Machine-learning estimates for possibly hypothetical materials (not simulated directly).

* monoclinic Na2 Np1 S4 Ti1 [#10]: ML-HSEsol static dielectric constant 16.7
* Mn4Si2SnO12 [P-4m2]: ML-r²SCAN static dielectric constant 11.7
* SbAs5H5C5O18 [P-1]: ML-r²SCAN+rVV10 static dielectric constant 6.30
* orthorhombic Zn(NH3)CO3 [#33]: ML-r²SCAN and r²SCAN+rVV10 static dielectric constant 4.52
* Fe3Si2O8 [P21/c]: ML-r²SCAN+U and HSE06 static dielectric constant 10.8
* tetragonal Ag1 Al1 Te4 Zn2 [#121]: ML-r²SCAN and r²SCAN+rVV10 static dielectric constant 10.1
* monoclinic Na2 O4 Pd1 Pt1 [#10]: ML-r²SCAN static dielectric constant 9.2
* Ga4CuSnSbO12 [C2/c]: ML-r²SCAN and HSE06 static dielectric constant 12.5
* orthorhombic Fe1 In1 O3 [#31]: ML-r²SCANh static dielectric constant 18.0
* KOH·H2O [Cmc21]: ML-r²SCAN static dielectric constant 6.14
* rhombohedral Se2 Te1 Y2 [#166]: ML-r²SCANh static dielectric constant 14.1
* rhombohedral Cl4 Ni1 O16 Zn1 [#146]: ML-r²SCAN+U and HSE06 static dielectric constant 5.19